compound  space group  method  electronic polarisability [Å³ per formula unit]
Ca7BeTe8  F-43m, cubic  ML-r2SCAN and r2SCAN+rVV10  77
CsTaP2O8  C2/m, monoclinic  ML-HSE06  17.4
PtPdMnO6  P-31c, trigonal  ML-r2SCAN and HSE06  17.4
AgBSeS  P-1, triclinic  ML-HSE06  12.0
Ir2MnCa2S2O12  R3, rhombohedral  ML-r2SCAN+U and HSE06  28.0
LiSr2PuO6  P21/c  ML-r2SCAN+U and HSE06  15.8
Ca5(PO4)3Cl  P-1  ML-r2SCAN  25.5
NbMoGaO6  P42nm, tetragonal  ML-HSE06  14.6
Cs2O  Fm-3m, cubic  ML-r2SCAN  9.6
Na2CaO4  Immm, orthorhombic  ML-HSE06  7.8
PoSn2S4O16  P-1, triclinic  ML-r2SCAN and r2SCAN+rVV10  33.8
AuTlF6  Imm2, orthorhombic  ML-r2SCAN  11.2